Formula  Symmetry  Functional  Birefringence at long wavelengths
monoclinic InCs₂BSe₄  #5  ML-r2SCAN+rVV10 shifted to the HSE06 gap  0.168
rhombohedral cesium lithium aluminum bromide CsLiAl₂Br₈  #148  ML-r2SCAN+rVV10 shifted to the HSE06 gap  0.0049
orthorhombic calcium molybdenum oxide CaMo₂O₅  #63  ML-r2SCAN+U shifted to the HSE06 gap  0.33
hexagonal PtTeO₃  #189  ML-r2SCAN+rVV10 shifted to the HSE06 gap  0.192
hexagonal YAgTeSe  #186  ML-r2SCAN shifted to the HSE06 gap + spin-orbit coupling  0.050
tetragonal Ge₃Sb₄CBr₃₂  #139  ML-r2SCAN+rVV10 shifted to the HSE06 gap  0.053
tetragonal hafnium cobalt tin telluride Hf₂Co₂SnTe  #115  ML-r2SCAN+rVV10 shifted to the HSE06 gap  0.0113
Ba4FeZr2O10  P63/mcm  ML-r2SCAN+U shifted to the HSE06 gap  0.080
C12H17LiFNO  P21  ML-r2SCAN+rVV10 shifted to the HSE06 gap  0.119
Rb2Fe2Cl7  Cm  ML-r2SCAN+U+rVV10 shifted to the HSE06 gap  0.049
monoclinic As₂Se₂S  #12  ML-r2SCAN+rVV10 shifted to the HSE06 gap  0.98
triclinic C₁₂H₁₉NNiSi  #2  ML-r2SCAN+rVV10 shifted to the HSE06 gap  0.195
monoclinic thulium yttrium oxide Tm₁₅YO₂₄  #5  ML-r2SCAN shifted to the HSE06 gap  0.0013
monoclinic calcium nickel oxide CaNiO₂  #12  ML-r2SCAN shifted to the HSE06 gap  0.046
triclinic C₆H₆RuNO₃V  #2  ML-r2SCAN+rVV10 shifted to the HSE06 gap  0.176
orthorhombic silver niobium fluoride Ag₃NbF₈  #21  ML-r2SCAN+rVV10 shifted to the HSE06 gap  0.074
orthorhombic rubidium thallium selenide RbTlSe  #62  ML-r2SCAN+rVV10 shifted to the HSE06 gap  0.210
monoclinic rubidium sodium lithium nitride Rb₂NaLi₃N₂  #6  ML-r2SCAN+rVV10 shifted to the HSE06 gap  0.166
monoclinic N₁₆H₁₀  #14  ML-r2SCAN+rVV10 shifted to the HSE06 gap  0.210
monoclinic C₁₀H₈CaO₁₁Cd  #13  ML-r2SCAN+rVV10 shifted to the HSE06 gap  0.30
orthorhombic rubidium thallium lithium fluoride RbTlLi₂F₆  #21  ML-r2SCAN+rVV10 shifted to the HSE06 gap  0.0221
orthorhombic magnesium zinc manganese oxide Mg₁₄ZnMnO₁₆  #47  ML-r2SCAN+U shifted to the HSE06 gap  0.0140
tetragonal Ca₄AsPO  #107  ML-r2SCAN+rVV10 shifted to the HSE06 gap  0.071
Y2Hf2O5S2  I4/mmm  ML-r2SCAN shifted to the HSE06 gap  0.0077